Ba4IrAl3 (Pmm2) by ML-r²SCAN → CIELAB lightness L* 73.7
Li3ZrS4 (Amm2) by ML-r²SCAN → CIELAB lightness L* 58.2
tetragonal Ga<sub>2</sub>Sc<sub>4</sub>Sr (I4/mmm) by ML-r²SCAN → CIELAB lightness L* 75.3
trigonal Co<sub>2</sub>Nb<sub>2</sub>Pd (P3<sub>1</sub>) by ML-r²SCAN → CIELAB lightness L* 80.6
tetragonal Bi<sub>2</sub>LaPd<sub>7</sub> (I4/mmm) by ML-r²SCAN → CIELAB lightness L* 79.0
Sr2Y4ZnGe3 (P-4m2) by ML-r²SCAN → CIELAB lightness L* 72.8
cubic Pd<sub>4</sub>YZr (F-43m) by ML-r²SCAN → CIELAB lightness L* 81.4
monoclinic AlIr<sub>3</sub>Si<sub>5</sub> (C2/c) by ML-r²SCAN → CIELAB lightness L* 74.8
Ta2NbO2 (P4/mbm) by ML-r²SCAN → CIELAB lightness L* 77.2
Ca3YZr2Ga6 (C2/m) by ML-r²SCAN → CIELAB lightness L* 79.1
tetragonal ordered In<sub>2.5</sub>Ga<sub>0.5</sub>Ag<sub>2</sub> (P4/mmm) by ML-r²SCAN → CIELAB lightness L* 93.0
monoclinic Ag<sub>2</sub>CoMg<sub>6</sub>NiRh<sub>3</sub> (C2/m) by ML-r²SCAN → CIELAB lightness L* 81.8
Zr2MgNi4Ge3 (P-4m2) by ML-r²SCAN → CIELAB lightness L* 74.1
SrSi6 (Im-3m) by ML-r²SCAN → CIELAB lightness L* 66.6
rhombohedral TlSe (thallium monoselenide) (R-3m) by ML-r2SCAN+rVV10 → CIELAB lightness L* 68.9
rhombohedral Ag<sub>2</sub>Ir<sub>9</sub>La (R-3m) by ML-r²SCAN → CIELAB lightness L* 84.6